# Surrogate-model predictions

[ML-DFT (r2SCAN)] amorphous B₄₀Ni₆W₄₆Zr₈ (remark: a learned potential made the glass): formation energy = -0.07 eV per atom
[ML-r2SCAN+rVV10] amorphous Ge₄₈S₂₁Te₃₁ (remark: a learned potential made the glass): formation energy = -0.02 eV per atom
[ML-r2SCAN+rVV10] amorphous SnO₂-ZnO-La₂O₃ (25.5 mol% ZnO and 2 mol% La₂O₃, balance SnO₂) (remark: a learned potential made the glass): formation energy = -1.79 eV per atom
[ML-r2SCAN+rVV10] amorphous In₈Sb₄₀Se₄₁Si₁₁ (remark: a learned potential made the glass): formation energy = -0.17 eV per atom
[ML-r2SCAN+rVV10] amorphous SiO₂-WO₃ (32 mol% WO₃, balance SiO₂) (remark: a learned potential made the glass): formation energy = -2.64 eV per atom
[ML-DFT (r2SCAN)] amorphous Au₄₃Ni₃₈Zr₁₉ (remark: a learned potential made the glass): formation energy = -0.26 eV per atom
[ML-r2SCAN+rVV10] amorphous Al₂O₃-ZnO-HfO₂-SiO₂ (31.9 mol% ZnO, 14.5 mol% HfO₂ and 8.7 mol% SiO₂, balance Al₂O₃) (remark: a learned potential made the glass): formation energy = -2.97 eV per atom
[ML-DFT (r2SCAN)] amorphous C₇Fe₆₈Sc₇Ta₁₈ (remark: a learned potential made the glass): formation energy = 0.11 eV per atom
[ML-r2SCAN+rVV10] amorphous Lu₀.₆₆Bi₀.₃₄O₁.₅ (remark: a learned potential made the glass): formation energy = -2.90 eV per atom
[ML-r2SCAN+rVV10] amorphous As₂₆Sb₂₆Se₄₈ (remark: a learned potential made the glass): formation energy = -0.08 eV per atom
[ML-r2SCAN+rVV10] amorphous In₀.₈₄Ge₀.₁₁Ga₀.₀₅O₁.₅₅₅ (remark: a learned potential made the glass): formation energy = -1.79 eV per atom
[ML-r2SCAN+rVV10] amorphous Zr84Ge9Hf7 oxide (remark: a learned potential made the glass): formation energy = -3.50 eV per atom